# Properties predicted by machine learning for materials that may not exist (not simulated directly)

Q: What does ML-r2SCAN+rVV10 give for the (101) surface of NaCdInTe3 (Cc)?
A: The surface energy per unit area is 0.35 J/m2.

Q: What does ML-r2SCAN+rVV10 give for the Sr₂Si₂Se₅(010) surface (P2₁/c, #14)?
A: The surface energy per unit area is 0.53 J/m2.

Q: What does ML-r2SCAN+rVV10 give for the Bi₂Ca₅Te₈(110) surface (C2/m, #12)?
A: The surface energy per unit area is 0.50 J/m2.

Task: estimate the ML-DFT-r2SCAN result for the Nb₂Te₁₃Mo₉(010) surface (Pmmn, #59).
Answer: surface energy per unit area 0.16 J/m2